Estimates for ideal, clean interfaces

nickel monoaluminide (110) on a gallium antimonide (110) substrate by surrogate r²SCAN+rVV10 (remark: this method failed a lab check: work of separation) => interfacial work of separation 1.4 J/m^2
tungsten diboride (0001) on a cubic zinc sulfide (111)A substrate by surrogate r²SCAN+rVV10 (remark: this method failed a lab check: work of separation) => interfacial work of separation 2.02 J/m^2
copper diselenide (010) on a ZrMo2(110) substrate by surrogate r²SCAN+rVV10 => interfacial work of separation 3.89 J/m^2
F-43m InP(100) on F-43m TiNiSn(100) by surrogate r²SCAN+rVV10 => interfacial work of separation 3.01 J/m^2
ScPt(111) on a dinickel boride (211) substrate by surrogate r²SCAN+rVV10 => interfacial work of separation 3.3 J/m^2
Nb5Se4(100) on a TiW(100) [bcc (100)] substrate by surrogate r²SCAN+rVV10 => interfacial work of separation 2.22 J/m^2
Fm-3m ZrN(100) on Fd-3m YPt2(110) by surrogate r²SCAN+rVV10 => interfacial work of separation 2.32 J/m^2
I4/mcm CoSn2(101) on I-42d ZnCN2(110) by surrogate r²SCAN+rVV10 (remark: this method failed a lab check: work of separation) => interfacial work of separation 0.47 J/m^2